ML estimates for real and hypothetical materials:

Zn<sub>x</sub>Cd<sub>1−x</sub>S (x = 0.625)/Si<sub>1−x</sub>Ge<sub>x</sub> (x = 0.90625) interface, pseudomorphic on Si<sub>0.25</sub>Ge<sub>0.75</sub>(001)
functional: ML-HSE06 with spin–orbit coupling
remark: this method failed a lab check
CBO (Si<sub>0.09375</sub>Ge<sub>0.90625</sub> − Zn<sub>0.625</sub>Cd<sub>0.375</sub>S): 0.20 eV

AlAs<sub>1−x</sub>P<sub>x</sub> (x = 0.4375)/In<sub>0.1875</sub>Al<sub>0.375</sub>Ga<sub>0.4375</sub>P interface, pseudomorphic on Al<sub>0.5625</sub>Ga<sub>0.4375</sub>P(001)
functional: ML-HSE06 with spin–orbit coupling
remark: this method failed a lab check
CBO (In<sub>0.1875</sub>Al<sub>0.375</sub>Ga<sub>0.4375</sub>P − AlAs<sub>0.5625</sub>P<sub>0.4375</sub>): 0.28 eV

Al<sub>x</sub>Ga<sub>1−x</sub>N (x = 0.1875)/In<sub>0.1875</sub>Al<sub>0.125</sub>Ga<sub>0.6875</sub>N interface, pseudomorphic on ZnO(0001)
functional: ML-HSE06 with spin–orbit coupling
remark: this method failed a lab check
CBO (In<sub>0.1875</sub>Al<sub>0.125</sub>Ga<sub>0.6875</sub>N − Al<sub>0.1875</sub>Ga<sub>0.8125</sub>N): -0.51 eV

Si0.875Ge0.125/Si0.3125Ge0.6875 on Si(001)
functional: ML-HSE06 with spin–orbit coupling
remark: this method failed a lab check
CBO (Si<sub>0.3125</sub>Ge<sub>0.6875</sub> − Si<sub>0.875</sub>Ge<sub>0.125</sub>): 0.21 eV

Al<sub>0.75</sub>Ga<sub>0.25</sub>As<sub>0.25</sub>Sb<sub>0.75</sub>/InAs<sub>1−x</sub>Sb<sub>x</sub> (x = 0.25) interface, pseudomorphic on GaSb(001)
functional: ML-HSE06 with spin–orbit coupling
remark: this method failed a lab check
CBO (InAs<sub>0.75</sub>Sb<sub>0.25</sub> − Al<sub>0.75</sub>Ga<sub>0.25</sub>As<sub>0.25</sub>Sb<sub>0.75</sub>): -1.21 eV

In0.125Al0.875N/Cd0.1875Zn0.8125O on AlN(0001)
functional: ML-HSE06 with spin–orbit coupling
remark: this method failed a lab check
CBO (Cd<sub>0.1875</sub>Zn<sub>0.8125</sub>O − In<sub>0.125</sub>Al<sub>0.875</sub>N): -1.40 eV

GaAs0.4375Sb0.5625/Al0.0625Ga0.9375As on Al0.75Ga0.25As(001)
functional: ML-HSE06 with spin–orbit coupling
remark: this method failed a lab check
CBO (Al<sub>0.0625</sub>Ga<sub>0.9375</sub>As − GaAs<sub>0.4375</sub>Sb<sub>0.5625</sub>): -0.18 eV

Hg<sub>x</sub>Cd<sub>1−x</sub>Te (x = 0.4375)/Cd<sub>x</sub>Mg<sub>1−x</sub>Te (x = 0.3125) interface, pseudomorphic on CdTe(110)
functional: ML-HSE06 with spin–orbit coupling
remark: this method failed a lab check
CBO (Cd<sub>0.3125</sub>Mg<sub>0.6875</sub>Te − Hg<sub>0.4375</sub>Cd<sub>0.5625</sub>Te): 1.13 eV